O on F's site in BaF2 in Pnma was studied in ML-DD-RSH-CAM (remark: further charges may be stable), where its (0/-) level relative to the valence band maximum equals 6.7 eV.

Within ML-r2SCAN, the (Ca_O + O_Ca) defect complex in CaSO4 in P-6 (charge: 0) is found to have an energy required to interchange two atoms on nearby lattice sites of 8.3 eV.

Within ML-r²SCAN+rVV10 with HSE06 band edges, monolayer TiS3 on Cu(100) (remark: this method failed a lab check) is found to have an n-type barrier height of 0.2 eV.

Within ML-HSE06 + spin-orbit coupling, Al0.25Ga0.75Sb/In0.3125Al0.5625Ga0.125As on InAs(001) (remark: this method failed a lab check) is found to have a valence band discontinuity ΔE_v (positive if higher in Al0.25Ga0.75Sb) of 0.6 eV.